Values estimated by a neural network for possibly hypothetical materials (not simulated directly)

When the ZnO(0001̄)/Tb interface is calculated with ML-r²SCAN with HSE06 band edges (remark: this method failed a lab check; 4f levels left out), the Schottky barrier to the conduction band is -0.10 eV.
We ran an ML model of a learned potential on amorphous Si59Al23Mg18 oxide and found that its ρ is 2.44 g cm⁻³.
When orthorhombic intermetallic Zr₄SnPd₂₄Au₆ (Fmm2) is calculated with ML-r2SCAN meta-GGA, the estimated bandgap energy is 0.00 eV.
We ran ML-r²SCAN+U on triclinic BMgNb₇O₃₂V₇ (P1) and found that its estimated bandgap energy is 0.64 eV.
When the SiGe(001)/ZrC interface is calculated with ML-r²SCAN with HSE06 band edges (remark: this method failed a lab check), the Schottky barrier to the conduction band is 0.53 eV.
We ran ML-r²SCAN+rVV10 on amorphous (HfO₂)₀.₄₅₅(SrO)₀.₃₄₇(Al₂O₃)₀.₁₅(Lu₂O₃)₀.₀₄₈ (remark: a learned potential made the glass) and found that its ρ is 6.45 g cm⁻³.
When monoclinic Bi₂CoPb₂Pd₅S₄ (C2) is calculated with ML-r2SCAN meta-GGA, the formation enthalpy is -0.38 eV per atom.
We ran ML-HSE06 with spin–orbit coupling on the InₓGa₁₋ₓP (x = 0.5)/Zn₀.₄₃₇₅Cd₀.₃₁₂₅Mg₀.₂₅S₀.₁₈₇₅Se₀.₈₁₂₅ interface grown on InP(001) (remark: this method failed a lab check) and found that its VBO (first layer − the second layer) is 0.77 eV.